# Approximate values from a learned model

tetragonal Cu2MgGeTe4 (space group I-42m), lithium replacing magnesium (Li_{Mg}), in the growth limit that most favours this defect by ML-r²SCAN+rVV10 with HSE06 band edges (remark: further charges may be stable) → formation energy with Fermi level at valence band top (charge -1) 0.45 eV
tetragonal Ag2InAlSe4 (space group I-4), nitrogen replacing selenium (N_{Se}), in the growth limit that most favours this defect by ML-r²SCAN+rVV10 with HSE06 band edges (remark: further charges may be stable) → formation energy with Fermi level at valence band top (charge -1) 3.68 eV
monoclinic InB2As3 (space group Cc), arsenic-site vacancy (V_{As}), in the growth limit that most favours this defect by ML-r²SCAN+rVV10 with HSE06 band edges (remark: further charges may be stable) → formation energy with Fermi level at valence band top (charge -1) 3.14 eV
tetragonal Ba4Sn3O10 (space group I4/mmm), carbon replacing oxygen (C_{O}), in the growth limit that most favours this defect by ML-r²SCAN with HSE06 band edges (remark: further charges may be stable) → formation energy with Fermi level at valence band top (charge -1) 8.03 eV